Estimates, from a fitted model

For each compound: ML-estimated atomic volume [Å³]; ML-estimated T_m [K]; ML-estimated Debye temperature θ_D [K]; ML-estimated polycrystalline bulk modulus [GPa]; ML-estimated ΔH_f [eV atom⁻¹]
MgH1.94F0.06 is 10.02 987 700 54 -0.32
C2O3Cs is 17.27 658 210 21.9 -1.42
SnCl is 29.1 490 160 21.9 -0.78
Tb2InS4 is 23.9 1673 240 72 -1.84
Mg5Si3O11 is 10.06 2048 780 139 -3.21
K4TeAu2Br14 is 33.5 603 110 13.7 -0.98
Co0.7La0.3 is 16.89 1226 200 86 -0.10
AgI3O2 (Pnma) is 25.8 547 130 21.2 -0.21
Ba2CoP2S8 is 24.6 1229 240 33.2 -1.21
Mg2GeH4O6 is 8.93 1100 570 71 -1.92
NiSnRu2 is 14.34 1652 320 215 -0.09
NdReWO8 is 15.03 1329 280 64 -2.36
NaMg4Sb3 is 28.0 1130 230 30.8 -0.51
KBaCO3F is 16.95 1297 300 44.7 -2.63
Mn8NiS8 is 18.71 1545 320 66 -0.94
Eu2TaTeH6Br5 is 20.5 791 170 21.9 -1.08
K2H4W2C4O15 (P21/c) is 12.47 688 270 23.0 -1.63
RbMo3N3 is 15.42 1596 340 94 -0.49
RbGePO5 is 13.91 1314 450 75 -2.38
LiCo0.14Ni1.86O4 is 9.58 1382 440 120 -1.32
Ba4Ge3 is 35.5 1250 170 30.4 -0.65
Rb3AlGe2O7 is 16.90 1372 320 55 -2.33
HBaFeO3 is 13.60 1281 350 72 -2.10
KAgHfF6 is 14.78 906 230 45.5 -3.17
LuNi3H6 is 7.32 1082 430 122 -0.26
Tl4ZnI6 is 37.9 637 100 15.0 -0.66
NaTeH12N4 (P-1) is 11.15 500 290 14.1 -0.31
CaLiAs is 20.7 1606 390 46.2 -1.16
H4C6IClO2 is 13.74 490 210 10.4 -0.19
Nd10NiO21N2 is 14.17 1984 380 135 -3.09
Cd2H10WSe3N2O is 13.28 672 210 23.9 -0.43
SnCs8C4Br4O2 is 34.0 760 120 14.9 -1.21